SnAgCl5 (space group #15), Sb atom occupying a Sn lattice site
functional: an ML model of the study of a defect (r²SCAN, against HSE06's band edges, with one trapped carrier's self-interaction removed)
remark: further charges may be stable
defect's formation energy in mid-gap, under the growth that favours it: 0.51 eV

SnSe2 (space group #122), interstitial H
functional: an ML model of the study of a defect (r²SCAN+rVV10, against HSE06's band edges)
remark: further charges may be stable
defect's formation energy in mid-gap, under the growth that favours it: 1.09 eV

Ga3Cu3Te4Se2 (space group #5), Br atom occupying a Te lattice site, under the most favorable growth conditions for the defect
functional: ML-r²SCAN+rVV10 with HSE06 band edges
remark: further charges may be stable
formation energy with Fermi level in mid gap: 1.06 eV

TaCu3S4 (space group #215), N atom occupying a S lattice site
functional: an ML model of the study of a defect (r²SCAN, against HSE06's band edges)
remark: further charges may be stable
defect's formation energy in mid-gap, under the growth that favours it: 2.30 eV

BiS2 (space group #36), Mo atom occupying a Bi lattice site
functional: an ML model of the study of a defect (r²SCAN, against HSE06's band edges)
remark: further charges may be stable
defect's formation energy in mid-gap, under the growth that favours it: 2.14 eV

CaSi2O5 (space group #55), native Ca interstitial, under the most favorable growth conditions for the defect
functional: ML-r²SCAN with HSE06 band edges
remark: further charges may be stable
formation energy with Fermi level in mid gap: 6.54 eV

AlZnCuSe3 (space group #8), vacancy on the Se sublattice, under the most favorable growth conditions for the defect
functional: ML-r²SCAN with HSE06 band edges
remark: further charges may be stable
formation energy with Fermi level in mid gap: 2.47 eV

CuYBaS3 (space group #63), interstitial H
functional: an ML model of the study of a defect (r²SCAN, against HSE06's band edges)
remark: further charges may be stable
defect's formation energy in mid-gap, under the growth that favours it: 1.59 eV